compound & method & remark & estimated Tauc gap [eV] \\
\hline
amorphous Ta27Se73 & ML-r2SCAN with HSE06's shift & a learned potential made the glass; this method failed a lab check & 1.83 \\
amorphous Si58Mg30Ge12 oxide & ML-r2SCAN with HSE06's shift & a learned potential made the glass; this method failed a lab check & 5.45 \\
amorphous Si63Se18S19 (at.%) & ML-r2SCAN with HSE06's shift & a learned potential made the glass; this method failed a lab check & 1.70 \\
amorphous TiO2–ZnO–Lu2O3 (73.9 mol% TiO2, 17.4 mol% ZnO, 8.7 mol% Lu2O3) & ML-r2SCAN with HSE06's shift & a learned potential made the glass; this method failed a lab check & 4.13 \\
amorphous Hf81Si12Bi7 oxide & ML-r2SCAN with HSE06's shift & a learned potential made the glass; this method failed a lab check & 4.88 \\
amorphous Ge48Te17Se35 (at.%) & ML-r2SCAN with HSE06's shift & a learned potential made the glass; this method failed a lab check & 0.64 \\
amorphous ZrO0.43N1.05 & ML-r2SCAN with HSE06's shift & a learned potential made the glass; this method failed a lab check & 2.71 \\
amorphous Sb16N59Te25 (at.%) & ML-r2SCAN with HSE06's shift & a learned potential made the glass; this method failed a lab check & 1.52 \\